Within an ML model of a dielectric-dependent hybrid + spin-orbit coupling, a β-AlxIn1−xGaO3 (x = 0.5)/β-Ga2O3 heterostructure, pseudomorphic on β-In0.5Ga1.5O3(−201) (remark: this method failed a lab check) is found to have a conduction-band offset (β-Ga2O3 minus β-Al0.5In0.5GaO3) of -0.3 eV. Within an ML model of a dielectric-dependent hybrid + spin-orbit coupling, an YInO3/NaSbO3 heterostructure, pseudomorphic on SrTiO3(001) (remark: this method failed a lab check) is found to have a conduction-band offset (NaSbO3 minus YInO3) of -2.6 eV. Within an ML model of a dielectric-dependent hybrid + spin-orbit coupling, a β-Al1.25In0.5Ga0.25O3/β-AlxIn1−xGaO3 (x = 0.75) heterostructure, pseudomorphic on β-Al0.25Ga1.75O3(001) (remark: this method failed a lab check) is found to have a conduction-band offset (β-Al0.75In0.25GaO3 minus β-Al1.25In0.5Ga0.25O3) of 0.0 eV. a β-(AlxGa1−x)2O3 (x = 0.625)/β-(AlxGa1−x)2O3 (x = 0.75) heterostructure, pseudomorphic on β-Al0.5Ga1.5O3(−201) was studied in an ML model of a dielectric-dependent hybrid + spin-orbit coupling (remark: this method failed a lab check), where its conduction-band offset (β-Al1.5Ga0.5O3 minus β-Al1.25Ga0.75O3) equals 0.2 eV. a BaxCa1−xZrO3 (x = 0.5)/BaZrO3 heterostructure, pseudomorphic on La0.5Bi0.5In0.5Y0.5O3(001) was studied in an ML model of a dielectric-dependent hybrid + spin-orbit coupling (remark: this method failed a lab check), where its conduction-band offset (BaZrO3 minus Ba0.5Ca0.5ZrO3) equals -0.2 eV. Within an ML model of a dielectric-dependent hybrid + spin-orbit coupling, LaYO3/PbZr0.5Ti0.5O3 on BaTiO3(001) (remark: this method failed a lab check) is found to have a conduction-band offset (PbZr0.5Ti0.5O3 minus LaYO3) of -2.8 eV. Within an ML model of a dielectric-dependent hybrid + spin-orbit coupling, a β-(AlxGa1−x)2O3 (x = 0.75)/β-Ga2O3 heterostructure, pseudomorphic on β-Ga2O3(−201) (remark: this method failed a lab check) is found to have a conduction-band offset (β-Ga2O3 minus β-Al1.5Ga0.5O3) of -1.2 eV. a LaAlxY1−xO3 (x = 0.25)/BaxPb1−xSnO3 (x = 0.5) heterostructure, pseudomorphic on KNbO3(001) was studied in an ML model of a dielectric-dependent hybrid + spin-orbit coupling (remark: this method failed a lab check), where its conduction-band offset (Ba0.5Pb0.5SnO3 minus LaAl0.25Y0.75O3) equals -3.5 eV. β-Al1.25In0.25Ga0.5O3/β-Al1.5In0.25Ga0.25O3 on β-Al0.5Ga1.5O3(010) was studied in an ML model of a dielectric-dependent hybrid + spin-orbit coupling (remark: this method failed a lab check), where its conduction-band offset (β-Al1.5In0.25Ga0.25O3 minus β-Al1.25In0.25Ga0.5O3) equals 0.2 eV. Within an ML model of a dielectric-dependent hybrid + spin-orbit coupling, a SrHfxTi1−xO3 (x = 0.5)/LaScO3 heterostructure, pseudomorphic on CaZrO3(001) (remark: this method failed a lab check) is found to have a conduction-band offset (LaScO3 minus SrHf0.5Ti0.5O3) of 1.7 eV. Within an ML model of a dielectric-dependent hybrid + spin-orbit coupling, a β-Al0.75In0.5Ga0.75O3/β-(InxGa1−x)2O3 (x = 0.125) heterostructure, pseudomorphic on β-Ga2O3(010) (remark: this method failed a lab check) is found to have a conduction-band offset (β-In0.25Ga1.75O3 minus β-Al0.75In0.5Ga0.75O3) of -0.2 eV. a BaZrxHf1−xO3 (x = 0.25)/KTaxNb1−xO3 (x = 0.5) heterostructure, pseudomorphic on KTa0.5Sb0.5O3(001) was studied in an ML model of a dielectric-dependent hybrid + spin-orbit coupling (remark: this method failed a lab check), where its conduction-band offset (KTa0.5Nb0.5O3 minus BaZr0.25Hf0.75O3) equals -2.1 eV. a BaHfxTi1−xO3 (x = 0.25)/KTaO3 heterostructure, pseudomorphic on KTaO3(001) was studied in an ML model of a dielectric-dependent hybrid + spin-orbit coupling (remark: this method failed a lab check), where its conduction-band offset (KTaO3 minus BaHf0.25Ti0.75O3) equals 0.2 eV. Within an ML model of a dielectric-dependent hybrid + spin-orbit coupling, a LaAlO3/AgTaO3 heterostructure, pseudomorphic on K0.5Na0.5Ta0.75Nb0.25O3(001) (remark: this method failed a lab check) is found to have a conduction-band offset (AgTaO3 minus LaAlO3) of -1.5 eV. Within an ML model of a dielectric-dependent hybrid + spin-orbit coupling, a SrZrxSn1−xO3 (x = 0.25)/PbZrxSn1−xO3 (x = 0.25) heterostructure, pseudomorphic on BaTiO3(001) (remark: this method failed a lab check) is found to have a conduction-band offset (PbZr0.25Sn0.75O3 minus SrZr0.25Sn0.75O3) of -1.0 eV. a CaxPb1−xGeO3 (x = 0.5)/BaSnO3 heterostructure, pseudomorphic on SrSnO3(001) was studied in an ML model of a dielectric-dependent hybrid + spin-orbit coupling (remark: this method failed a lab check), where its conduction-band offset (BaSnO3 minus Ca0.5Pb0.5GeO3) equals 0.5 eV. Sr0.5Pb0.5GeO3/NaSbO3 on PrScO3(001) was studied in an ML model of a dielectric-dependent hybrid + spin-orbit coupling (remark: this method failed a lab check), where its conduction-band offset (NaSbO3 minus Sr0.5Pb0.5GeO3) equals 0.1 eV. β-Al0.5In0.25Ga1.25O3/β-Al0.5Ga1.5O3 on β-Al1.25Ga0.75O3(010) was studied in an ML model of a dielectric-dependent hybrid + spin-orbit coupling (remark: this method failed a lab check), where its conduction-band offset (β-Al0.5Ga1.5O3 minus β-Al0.5In0.25Ga1.25O3) equals 0.3 eV. LaGa0.25Sc0.75O3/KTaO3 on SrHf0.5Sn0.5O3(001) was studied in an ML model of a dielectric-dependent hybrid + spin-orbit coupling (remark: this method failed a lab check), where its conduction-band offset (KTaO3 minus LaGa0.25Sc0.75O3) equals -2.7 eV. Within an ML model of a dielectric-dependent hybrid + spin-orbit coupling, a PbTiO3/BaTiO3 heterostructure, pseudomorphic on KNbO3(001) (remark: this method failed a lab check) is found to have a conduction-band offset (BaTiO3 minus PbTiO3) of 0.0 eV. Within an ML model of a dielectric-dependent hybrid + spin-orbit coupling, a KTaxSb1−xO3 (x = 0.25)/KTaxSb1−xO3 (x = 0.75) heterostructure, pseudomorphic on SrTiO3(001) (remark: this method failed a lab check) is found to have a conduction-band offset (KTa0.75Sb0.25O3 minus KTa0.25Sb0.75O3) of 0.9 eV. Within an ML model of a dielectric-dependent hybrid + spin-orbit coupling, a BaxSr1−xZrO3 (x = 0.5)/KxNa1−xNbO3 (x = 0.5) heterostructure, pseudomorphic on PbHfO3(001) (remark: this method failed a lab check) is found to have a conduction-band offset (K0.5Na0.5NbO3 minus Ba0.5Sr0.5ZrO3) of -2.2 eV. a SrxPb1−xZrO3 (x = 0.5)/Ba0.5Sr0.5Hf0.25Ti0.75O3 heterostructure, pseudomorphic on La0.5Y0.5Al0.25Lu0.75O3(001) was studied in an ML model of a dielectric-dependent hybrid + spin-orbit coupling (remark: this method failed a lab check), where its conduction-band offset (Ba0.5Sr0.5Hf0.25Ti0.75O3 minus Sr0.5Pb0.5ZrO3) equals -1.4 eV. Within an ML model of a dielectric-dependent hybrid + spin-orbit coupling, an YLuO3/CaxPb1−xHfO3 (x = 0.5) heterostructure, pseudomorphic on KTaO3(001) (remark: this method failed a lab check) is found to have a conduction-band offset (Ca0.5Pb0.5HfO3 minus YLuO3) of -1.5 eV. Within an ML model of a dielectric-dependent hybrid + spin-orbit coupling, a LaxY1−xScO3 (x = 0.5)/SrSnO3 heterostructure, pseudomorphic on SrTiO3(001) (remark: this method failed a lab check) is found to have a conduction-band offset (SrSnO3 minus La0.5Y0.5ScO3) of -2.5 eV. Within an ML model of a dielectric-dependent hybrid + spin-orbit coupling, a β-AlInxGa1−xO3 (x = 0.25)/β-Al0.5In0.25Ga1.25O3 heterostructure, pseudomorphic on β-Ga2O3(010) (remark: this method failed a lab check) is found to have a conduction-band offset (β-Al0.5In0.25Ga1.25O3 minus β-AlIn0.25Ga0.75O3) of -0.4 eV. Within an ML model of a dielectric-dependent hybrid + spin-orbit coupling, a CaSnO3/SrZrxHf1−xO3 (x = 0.75) heterostructure, pseudomorphic on NdScO3(001) (remark: this method failed a lab check) is found to have a conduction-band offset (SrZr0.75Hf0.25O3 minus CaSnO3) of 1.5 eV. Within an ML model of a dielectric-dependent hybrid + spin-orbit coupling, a β-(AlxGa1−x)2O3 (x = 0.375)/β-(AlxGa1−x)2O3 (x = 0.625) heterostructure, pseudomorphic on β-Al0.25In0.25Ga1.5O3(−201) (remark: this method failed a lab check) is found to have a conduction-band offset (β-Al1.25Ga0.75O3 minus β-Al0.75Ga1.25O3) of 0.4 eV. a β-(AlxGa1−x)2O3 (x = 0.25)/β-Al0.25In0.25Ga1.5O3 heterostructure, pseudomorphic on β-Al1.25Ga0.75O3(001) was studied in an ML model of a dielectric-dependent hybrid + spin-orbit coupling (remark: this method failed a lab check), where its conduction-band offset (β-Al0.25In0.25Ga1.5O3 minus β-Al0.5Ga1.5O3) equals -0.5 eV. Within an ML model of a dielectric-dependent hybrid + spin-orbit coupling, a β-Al1.25In0.25Ga0.5O3/β-AlInxGa1−xO3 (x = 0.5) heterostructure, pseudomorphic on β-AlGaO3(−201) (remark: this method failed a lab check) is found to have a conduction-band offset (β-AlIn0.5Ga0.5O3 minus β-Al1.25In0.25Ga0.5O3) of -0.5 eV. a β-AlGaO3/β-(AlxGa1−x)2O3 (x = 0.75) heterostructure, pseudomorphic on β-Al0.5Ga1.5O3(−201) was studied in an ML model of a dielectric-dependent hybrid + spin-orbit coupling (remark: this method failed a lab check), where its conduction-band offset (β-Al1.5Ga0.5O3 minus β-AlGaO3) equals 0.4 eV. Within an ML model of a dielectric-dependent hybrid + spin-orbit coupling, a PbZrxTi1−xO3 (x = 0.5)/KTaxNb1−xO3 (x = 0.5) heterostructure, pseudomorphic on SrTiO3(001) (remark: this method failed a lab check) is found to have a conduction-band offset (KTa0.5Nb0.5O3 minus PbZr0.5Ti0.5O3) of -0.8 eV.